Estimated by a model fitted to DFT

{"compound": "Pm-3m Ni3Si(111) on Pm-3m VTc(110)", "method": "ML-r2SCAN+rVV10", "work of separation [J m⁻²]": 5.05}
{"compound": "Pnma PtSi(101) on Fm-3m Au(110)", "method": "ML-r2SCAN+rVV10", "work of separation [J m⁻²]": 2.65}
{"compound": "Cmcm LaRh(001) on P-3m1 Ta2C(0001)", "method": "ML-r2SCAN+rVV10", "work of separation [J m⁻²]": 3.24}
{"compound": "Ar(111) [Fm-3m] deposited on InN(11-20) [P63mc]", "method": "ML-r2SCAN+rVV10", "work of separation [J m⁻²]": 0.16}